# Learned estimates of DFT results for known or invented materials (not first-principles results)

[ML-DFT (r2SCAN)] SrB2S3O13(110) surface [Pnma, #62], from the bulk band edges: ionisation energy = 9.17 eV